{"compound": "triclinic Bi2Lu6Se9O3", "space_group": "#2", "method": "ML-G0W0 with spin-orbit coupling", "predicted band gap [eV]": 1.85}
{"compound": "Na2MgRhO4", "space_group": "I4mm", "method": "ML-HSE", "predicted band gap [eV]": 0.97}
{"compound": "rhombohedral Al4Ge5Pb5O26", "space_group": "#148", "method": "ML-HSE", "predicted band gap [eV]": 2.17}
{"compound": "triclinic C15H18ClNO", "space_group": "#2", "method": "ML-HSE", "predicted band gap [eV]": 4.23}